Surrogate-model predictions

According to surrogate HSE, a complex of a Zn-on-Zr substitution and a Hf-on-Zr substitution in monoclinic ZrO₂ (P2₁/c, no. 14) (remark: shallow levels aren't counted) has a transition level below conduction band (+1/0) of 4.67 eV.
At the ML-estimated HSE level, a complex of a Ti-on-Hf substitution and a Be-on-Hf substitution in ferroelectric orthorhombic HfO₂ (remark: shallow levels aren't counted) shows a transition level below conduction band (-2/-3) of 1.92 eV.
According to estimated HSE, a complex of a Ni-on-In substitution and a Na-on-In substitution in zinc-blende InP (F4̄3m, no. 216) (remark: shallow levels aren't counted) has a transition level below conduction band (0/-1) of 1.05 eV.
At the ML-predicted HSE level, Se on O's site next to interstitial Li in rutile SnO2 (P42/mnm) (remark: shallow levels aren't counted) shows a transition level below conduction band (+5/+3) of 2.6 eV.